Properties predicted by machine learning for real and hypothetical materials:

ML-HSE06 + SOC run on Si0.46875Ge0.4375Sn0.09375/Si on Si0.25Ge0.75(001) (remark: this method failed a lab check) finished: VBO (Si0.46875Ge0.4375Sn0.09375 relative to Si) = 0.39 eV
ML-HSE06 + SOC run on In0.625Ga0.375As0.8125P0.1875/InGaAs (In content 75%) grown on InP(001) (remark: this method failed a lab check) finished: VBO (In0.625Ga0.375As0.8125P0.1875 relative to In0.75Ga0.25As) = -0.12 eV
ML-HSE06 + SOC run on Al0.4375Ga0.5625Sb/In0.8125Al0.1875As0.75Sb0.25 on GaSb(001) (remark: this method failed a lab check) finished: VBO (Al0.4375Ga0.5625Sb relative to In0.8125Al0.1875As0.75Sb0.25) = 0.27 eV
ML-HSE06 + SOC run on In0.1875Ga0.8125As0.25Sb0.75/ZnTe grown on GaSb(001) (remark: this method failed a lab check) finished: VBO (In0.1875Ga0.8125As0.25Sb0.75 relative to ZnTe) = 0.64 eV
ML-HSE06 + SOC run on AlGaSb (Al content 25%)/InAsP (P content 6.25%) grown on InP(001) (remark: this method failed a lab check) finished: VBO (Al0.25Ga0.75Sb relative to InAs0.9375P0.0625) = 0.64 eV
ML-HSE06 + SOC run on AlAs/InAlP (In content 75%) grown on GaAs(001) (remark: this method failed a lab check) finished: VBO (AlAs relative to In0.75Al0.25P) = -0.02 eV
ML-HSE06 + SOC run on GaAsSb (Sb content 37.5%)/Al0.0625Ga0.9375As0.4375Sb0.5625 grown on MgS0.45Se0.55(001) (remark: this method failed a lab check) finished: VBO (GaAs0.625Sb0.375 relative to Al0.0625Ga0.9375As0.4375Sb0.5625) = -0.12 eV
ML-HSE06 + SOC run on AlAsP (P content 31.25%)/AlAsSb (Sb content 68.75%) grown on In0.8125Ga0.1875As0.3125P0.6875(001) (remark: this method failed a lab check) finished: VBO (AlAs0.6875P0.3125 relative to AlAs0.3125Sb0.6875) = -0.72 eV
ML-HSE06 + SOC run on In0.125Ga0.875As0.25Sb0.75/In0.0625Al0.875Ga0.0625As grown on In0.25Ga0.75As(001) (remark: this method failed a lab check) finished: VBO (In0.125Ga0.875As0.25Sb0.75 relative to In0.0625Al0.875Ga0.0625As) = 1.32 eV
ML-HSE06 + SOC run on InAs0.9375P0.0625/Al0.875Ga0.125As0.125Sb0.875 on GaSb(001) (remark: this method failed a lab check) finished: VBO (InAs0.9375P0.0625 relative to Al0.875Ga0.125As0.125Sb0.875) = -0.19 eV
ML-HSE06 + SOC run on ZnCdS (Zn content 31.25%)/Si0.25Ge0.71875Sn0.03125 grown on GaAs(110) (remark: this method failed a lab check) finished: VBO (Zn0.3125Cd0.6875S relative to Si0.25Ge0.71875Sn0.03125) = -1.88 eV
ML-HSE06 + SOC run on ZnO/AlGaN (Al content 93.75%) grown on GaN(10−10) (remark: this method failed a lab check) finished: VBO (ZnO relative to Al0.9375Ga0.0625N) = 0.62 eV
ML-HSE06 + SOC run on In0.75Al0.25As0.375Sb0.625/InAlSb (In content 25%) grown on GaSb(110) (remark: this method failed a lab check) finished: VBO (In0.75Al0.25As0.375Sb0.625 relative to In0.25Al0.75Sb) = 0.04 eV
ML-HSE06 + SOC run on MgSTe (Te content 25%)/GaAsSb (Sb content 37.5%) grown on GaAs0.375Sb0.625(110) (remark: this method failed a lab check) finished: VBO (MgS0.75Te0.25 relative to GaAs0.625Sb0.375) = -1.71 eV
ML-HSE06 + SOC run on Ge/GaAs0.1875P0.4375Sb0.375 grown on GaAs(001) (remark: this method failed a lab check) finished: VBO (Ge relative to GaAs0.1875P0.4375Sb0.375) = 0.25 eV
ML-HSE06 + SOC run on ZnCdSe (Zn content 37.5%)/Hg0.1875Zn0.5Cd0.3125Se grown on InP(001) (remark: this method failed a lab check) finished: VBO (Zn0.375Cd0.625Se relative to Hg0.1875Zn0.5Cd0.3125Se) = -0.11 eV
ML-HSE06 + SOC run on GaAs/AlAsP (P content 12.5%) grown on Si0.75Ge0.25(001) (remark: this method failed a lab check) finished: VBO (GaAs relative to AlAs0.875P0.125) = 0.66 eV
ML-HSE06 + SOC run on Hg0.5Zn0.375Mg0.125S/GaAsSb (Sb content 18.75%) grown on GaAs(001) (remark: this method failed a lab check) finished: VBO (Hg0.5Zn0.375Mg0.125S relative to GaAs0.8125Sb0.1875) = -1.35 eV
ML-HSE06 + SOC run on In0.1875Al0.8125As0.4375Sb0.5625/Al0.625Ga0.375Sb on In0.375Al0.625As(001) (remark: this method failed a lab check) finished: VBO (In0.1875Al0.8125As0.4375Sb0.5625 relative to Al0.625Ga0.375Sb) = -0.45 eV
ML-HSE06 + SOC run on InGaAs (In content 81.25%)/InAlAs (In content 18.75%) grown on InP(001) (remark: this method failed a lab check) finished: VBO (In0.8125Ga0.1875As relative to In0.1875Al0.8125As) = 0.42 eV
ML-HSE06 + SOC run on InP/In0.9375Al0.0625As on AlAs(001) (remark: this method failed a lab check) finished: VBO (InP relative to In0.9375Al0.0625As) = -0.58 eV
ML-HSE06 + SOC run on Hg0.25Zn0.75S0.5625Se0.4375/GaPSb (Sb content 37.5%) grown on GaAs(110) (remark: this method failed a lab check) finished: VBO (Hg0.25Zn0.75S0.5625Se0.4375 relative to GaP0.625Sb0.375) = -1.17 eV
ML-HSE06 + SOC run on AlGaSb (Al content 12.5%)/AlPSb (Sb content 75%) grown on InP(001) (remark: this method failed a lab check) finished: VBO (Al0.125Ga0.875Sb relative to AlP0.25Sb0.75) = 0.67 eV
ML-HSE06 + SOC run on GaAsSb (Sb content 93.75%)/AlGaAs (Al content 12.5%) grown on AlP0.75Sb0.25(001) (remark: this method failed a lab check) finished: VBO (GaAs0.0625Sb0.9375 relative to Al0.125Ga0.875As) = 1.16 eV